Estimated by a model fitted to DFT

ML-r2SCAN+rVV10 run on CoAl(110) on CdF2(111) (fluorite structure) (remark: this method failed a lab check: a work of adhesion's change between two substrates) finished: work of separation = 1.1 J/m2
ML-r2SCAN+rVV10 run on Al (110) [Fm3̄m]/NiMnSb (111) [F4̄3m] finished: work of separation = 2.7 J/m2
ML-r2SCAN+rVV10 run on PdAs₂ (111) [Pa3̄]/WS₂ (0001) [P6₃/mmc] (remark: this method failed a lab check: work of separation) finished: work of separation = 0.7 J/m2
ML-r2SCAN+rVV10 run on NbN (100) [Fm3̄m]/MgAu (111) [Pm3̄m] finished: work of separation = 1.5 J/m2